- Ge3MoO6 (space group P-31c, #163): ML-r²SCAN+U conduction-band effective mass 2.11 mₑ
- CuP2Pt2PbO10 (space group P-1, #2): ML-r²SCAN+U conduction-band effective mass 12.3 mₑ